ML estimates for possibly hypothetical materials.

[ML-r2SCAN] Ag3 Mg1 Sn4 Sr2 (No. 115): lowest Drude plasma frequency = 2.9 eV
[ML-r2SCAN+rVV10 and r2SCAN] Bi1 Cu1 Rb2 (No. 63): total IR intensity = 212 km/mol
[ML-r2SCAN+rVV10] As2 S6 Tl1 Y1 (No. 14): predicted direct band gap deformation potential ∂Eg,dir/∂ln V = 1.8 eV
[ML-r2SCAN+rVV10 shifted to the HSE06 gap] Cl2 I2 O1 Se1 (No. 6): n(589 nm) = 2.8
[ML-r2SCAN] F2 La2 O1 Se1 (No. 176): vibrational free energy at 600 K = -126 meV/atom
[ML-r2SCAN+U and HSE06] Ca1 Fe2 Mn4 O12 (No. 5): maximum e33 over all directions = 0.3 C/m²
[ML-r2SCAN] Cr2 Eu3 O6 (No. 15): maximum atomic magnetic moment μ_max = 6 Bohr magnetons
[ML-r2SCAN+rVV10] Cd1 Se5 Zn4 (No. 156), 300 K: phonon thermal diffusivity Dph = 3.8 mm²/s
[ML-r2SCAN] Al6Ga5Sn4Mo5 (I4/mmm): average interband contribution to Im(ε) in the 800–2500 nm range = 20
[ML-HSE06] dzharkenite (FeSe2), (1 1 1) facet, from the bulk band edges: electron affinity (EA) = 5.1 eV
[ML-r2SCAN] Al2 Mo1 Ni2 O14 Sc4 (No. 13): theoretical density = 4.6 g/cm³
[ML-r2SCAN shifted to the HSE06 gap] As1 H5 K1 O8 P1 (No. 14): n(589 nm) = 1.5